Estimated by a model fitted to DFT

Compound; Functional; Remark; Work of separation [J/m²]
cubic SrZrO3(100) deposited on perovskite KTaO3(110); ML-predicted r2SCAN+rVV10; -; 1.12
cubic LaCd(110) deposited on L12 ThRh3(110); ML-predicted r2SCAN+rVV10; -; 4.07
Im-3m Cs(110) on Pmc21 AlInN2(110) [wurtzite (10-10)]; ML-predicted r2SCAN+rVV10; this method failed a lab check: work of separation; 0.95
R-3c AlF3(10-11) on F-43m AlSb(111)B; ML-predicted r2SCAN+rVV10; -; 0.36
P4/mmm TaRu(101) on P-3m1 CaMg2Bi2(10-11); ML-predicted r2SCAN+rVV10; this method failed a lab check: work of separation; 1.69
cubic V3Ge(100) deposited on tetragonal PbClF(001); ML-predicted r2SCAN+rVV10; this method failed a lab check: work of separation; 1.07
cubic Ta3Al2C(100) deposited on bcc Li(110); ML-predicted r2SCAN+rVV10; -; 2.29
I4/mmm In(101) on P63/mmc K3P(10-10); ML-predicted r2SCAN+rVV10; this method failed a lab check: work of separation; 0.66